ML estimates

formula, symmetry, theory, hole polaron mass [m_e]
Ag2ScAlSe4, I-4, ML-r2SCAN+rVV10 and r2SCAN, 2.2
Sr3ScRhO6, R-3c, ML-DFT-r2SCAN, 6
AsCuO2, Pnma, ML-r2SCAN+rVV10 and r2SCAN, 4
Sr3Co(SN)3, P63/m, ML-DFT-r2SCAN, 6
SrCaO2, R-3m, ML-r2SCAN+rVV10 and r2SCAN, 4
TlZn2SiSnP15F4, P-1, ML-DFT-r2SCAN, 1.5
K2MnSe2, Ibam, ML-r2SCAN+rVV10 and r2SCAN, 8
Cs7Sc7SeS15, Cc, ML-r2SCAN+rVV10 and r2SCAN, 6
Ba5ZnSe6, R32, ML-r2SCAN+rVV10 and r2SCAN, 2.5
Rb8TiAs4, Fd-3m, ML-DFT-r2SCAN, 3.4
Cu2InGaS4, I-42m, ML-DFT-r2SCAN, 0.8
NaZnP, P63/mmc, ML-DFT-r2SCAN, 0.5
Al2Se2S, R3m, ML-r2SCAN+rVV10 and r2SCAN, 1.5
Cu2Sc2O5, R3m, ML-DFT-r2SCAN, 6
Cs3K2AuSb2, R-3m, ML-DFT-r2SCAN, 2.4
BaMg2As2, P-3m1, ML-r2SCAN+rVV10 and r2SCAN, 0.7
Sr2TaN3, R3, ML-DFT-r2SCAN, 10
BaVO4, I41/a, ML-DFT-r2SCAN, 10
Hf3O3N2, Cmc21, ML-DFT-r2SCAN, 4
InAl2N3, Cmc21, ML-DFT-r2SCAN, 2.6
InSnTaO6, P321, ML-DFT-r2SCAN, 11
BiInSe3, Ama2, ML-r2SCAN+rVV10 and r2SCAN, 1.1
Al4GaAgSe4S4, P-42m, ML-DFT-r2SCAN, 2.6
SrMgOS, P63mc, ML-DFT-r2SCAN, 3.0
Bi4Se3S3, Pmc21, ML-r2SCAN+rVV10 and r2SCAN, 1.1
CuBe2GaSe4, Pmm2, ML-r2SCAN+rVV10 and r2SCAN, 0.7
Sr4Th3S10, I4/mmm, ML-r2SCAN+rVV10 and r2SCAN, 2.3
Ba2Ag2TeSF2, P4mm, ML-DFT-r2SCAN, 2.4
Sr3Co(CAs)3, P63/m, ML-DFT-r2SCAN, 3.0
BaLa2O4, P2/m, ML-DFT-r2SCAN, 6
YbVO4, I41/a, ML-DFT-r2SCAN, 7
W2MoTe4Se2, P3m1, ML-r2SCAN+rVV10 and r2SCAN, 0.8